Estimates, from a fitted model

# ML-estimated elastic constant C12 [GPa]; ML-estimated total thermal conductivity [W m⁻¹ K⁻¹]; ML-estimated formation enthalpy [eV/at.]; ML-estimated bulk modulus [GPa]; ML-estimated characteristic Debye temperature [K]
Sr(BrO3)2 | 22.7, 1.6, -0.8, 32, 260
Si3Sb4O12 | 14.7, 3.6, -2.3, 44, 400
Ga2P0.4905N0.4905 (P6/mmm) | 54, 8, -0.25, 77, 340
holmium zirconium oxide Ho2Zr2O7 | 104, 1.9, -3.8, 170, 520
HgSb2O6 | 138, 8, -1.4, 140, 320
Eu2GdIO4 | 58, 3.0, -3.3, 80, 260
GdAlNi2 intermetallic (Fm-3m, cubic) | 77, 21, -0.50, 100, 300
Lu0.33Mo0.67 (Im-3m) | 115, 30, -0.03, 160, 270
ZrIn2Ag2SeS5 | 40.5, 0.60, -0.9, 53, 220
B37S4 | 84, 49, -0.31, 170, 1200
praseodymium titanium oxide Pr2Ti2O7 | 123, 1.8, -3.6, 170, 500
MgAlCu2 intermetallic | 76, 130, -0.17, 100, 380
SrCu intermetallic | 21.5, 50, -0.06, 24, 170
NI | 8.1, 2.6, 0.57, 10, 120
P7W3 | 104, 17, -0.41, 220, 550
K2Ta2TeO8 | 57, 1.3, -2.5, 75, 340
Al2.5Pt1.5 intermetallic | 111, 73, -1.0, 170, 370
HoRh2B2N | 175, 17, -0.8, 230, 360
YFe intermetallic | 46.7, 11, -0.05, 72, 290
Rb2SBr6 | 11.9, 0.65, -1.0, 16, 140
Ag2Bi intermetallic | 64, 22, 0.06, 73, 160
gallium germanide Ga13Ge2 | 37.7, 35, -0.02, 59, 240
PdIn3 intermetallic | 51, 29, -0.38, 77, 210
Ta4C2.48In0.2 | 161, 20, -0.64, 270, 410
zirconium nitride Zr3N8 | 120, 13, -0.9, 170, 540
Mo0.72Hf0.28 intermetallic | 147, 65, -0.11, 210, 370
HfVMo | 127, 18, -0.13, 170, 280
Al5F24Tl3 | 7.3, 3.8, -3.2, 28, 350
CeNiIn5 intermetallic | 36.6, 33, -0.40, 74, 230
Ti0.99Sc0.01 intermetallic | 88, 21, -0.03, 100, 410
CoMnTeO6 | 136, 6.0, -1.4, 160, 510